Machine-learning estimates, not calculations

Within ML-estimated r²SCAN+rVV10, Fm-3m LaH2(111) on P63/mmc Zn(0001) is found to have an ideal work of separation of 1.46 J/m2.

Fm-3m Au(100) on Fd-3m YRh2(110) was studied in ML-estimated r²SCAN+rVV10, where its ideal work of separation equals 3.28 J/m2.

a Be(0001) coating on PbWO4(001) was studied in ML-estimated r²SCAN+rVV10 (remark: this method failed a lab check: a work of adhesion's change between two substrates), where its ideal work of separation equals 0.64 J/m2.

Within ML-estimated r²SCAN+rVV10, trigonal Mg3Nb6O11(11-20) on cubic Bi2Sn2O7(110) is found to have an ideal work of separation of 2.48 J/m2.

Within ML-estimated r²SCAN+rVV10, Chevrel-phase Mo3Te4(10-11) on cubic ZrN(100) is found to have an ideal work of separation of 1.48 J/m2.

orthorhombic Sr2Ta2O7(010) on tetragonal BiOCl(001) was studied in ML-estimated r²SCAN+rVV10, where its ideal work of separation equals 0.38 J/m2.

Within ML-estimated r²SCAN+rVV10, hexagonal Mg(0001) on cubic InSb(111)A (remark: this method failed a lab check: work of separation) is found to have an ideal work of separation of 0.87 J/m2.

Within ML-estimated r²SCAN+rVV10, 413 MAX phase AlTi4N3(0001) on CsCl-type YbIn(110) is found to have an ideal work of separation of 3.14 J/m2.

a TiAl(101) coating on Li-terminated LiAlO2(101) was studied in ML-estimated r²SCAN+rVV10 (remark: this method failed a lab check: a work of adhesion's change between two substrates), where its ideal work of separation equals 1.14 J/m2.

Within ML-estimated r²SCAN+rVV10, a Li(110) coating on VN(110) (remark: this method has passed no lab check, and failed one on pairs that react) is found to have an ideal work of separation of 2.48 J/m2.

Pm-3m NbO(100) on P21/m Ir4Si5(001) was studied in ML-estimated r²SCAN+rVV10, where its ideal work of separation equals 3.73 J/m2.

cubic LaRu2(111) on fcc Rh(111) was studied in ML-estimated r²SCAN+rVV10, where its ideal work of separation equals 3.65 J/m2.

Fd-3m LaNi2(110) on Pm-3m ScPt(110) was studied in ML-estimated r²SCAN+rVV10, where its ideal work of separation equals 2.57 J/m2.

cubic MgTe2(100) on CaFe2O4-type SrIn2O4(001) was studied in ML-estimated r²SCAN+rVV10, where its ideal work of separation equals 0.96 J/m2.

Within ML-estimated r²SCAN+rVV10, trigonal SiO2(10-11) on monoclinic BiO2(111) is found to have an ideal work of separation of 2.24 J/m2.

P21/c Co2Al9(001) on I-4 Cu2ZnGeTe4(001) was studied in ML-estimated r²SCAN+rVV10 (remark: this method failed a lab check: work of separation), where its ideal work of separation equals 1.63 J/m2.

fcc Ag(111) on rhombohedral Bi(0001) was studied in ML-estimated r²SCAN+rVV10, where its ideal work of separation equals 0.97 J/m2.

hexagonal Ti2GaC(0001) on PuBr3-type DyCl3(010) was studied in ML-estimated r²SCAN+rVV10 (remark: this method failed a lab check: work of separation), where its ideal work of separation equals 1.65 J/m2.

Within ML-estimated r²SCAN+rVV10, antifluorite K2S(110) on cubic Rb2S(110) is found to have an ideal work of separation of 0.65 J/m2.

Fm-3m LaSe(100) on P4/nmm LaOF(001) was studied in ML-estimated r²SCAN+rVV10 (remark: this method failed a lab check: work of separation), where its ideal work of separation equals 0.98 J/m2.

hexagonal Ti(10-11) on tetragonal BAsO4(100) was studied in ML-estimated r²SCAN+rVV10 (remark: this method failed a lab check: work of separation), where its ideal work of separation equals 4.99 J/m2.

Fm-3m NaI(100) on I4/mmm SrO2(001) was studied in ML-estimated r²SCAN+rVV10, where its ideal work of separation equals 0.28 J/m2.

Within ML-estimated r²SCAN+rVV10, defect chalcopyrite ZnIn2Se4(100) on rock-salt LiF(100) is found to have an ideal work of separation of 0.12 J/m2.

Within ML-estimated r²SCAN+rVV10, tetragonal Ba2CaWO6(101) on orthorhombic CsCuO(010) is found to have an ideal work of separation of 1.12 J/m2.

Within ML-estimated r²SCAN+rVV10, rhombohedral Ni3C(01-12) on cubic SrCl2(110) (remark: this method failed a lab check: work of separation) is found to have an ideal work of separation of 0.92 J/m2.

I41md NbP(001) on Fm-3m Pb(100) was studied in ML-estimated r²SCAN+rVV10, where its ideal work of separation equals 2.32 J/m2.

Fm-3m SrTe(100) on Fm-3m LaN(100) was studied in ML-estimated r²SCAN+rVV10, where its ideal work of separation equals 0.47 J/m2.

monoclinic Ni3Sn4(100) on trigonal PtSe2(0001) was studied in ML-estimated r²SCAN+rVV10, where its ideal work of separation equals 1.27 J/m2.

Within ML-estimated r²SCAN+rVV10, L12 Ni3Si(111) on orthorhombic ThSe2(101) (remark: this method failed a lab check: work of separation) is found to have an ideal work of separation of 1.69 J/m2.

an Ir(111) coating on PbWO4(101) was studied in ML-estimated r²SCAN+rVV10 (remark: this method failed a lab check: a work of adhesion's change between two substrates), where its ideal work of separation equals 0.79 J/m2.

Within ML-estimated r²SCAN+rVV10, hexagonal La(0001) on trigonal Co2AlSi2(0001) is found to have an ideal work of separation of 3.62 J/m2.

Ia-3 AgSbF6(110) on Fm-3m Rb2O(110) was studied in ML-estimated r²SCAN+rVV10, where its ideal work of separation equals 1.03 J/m2.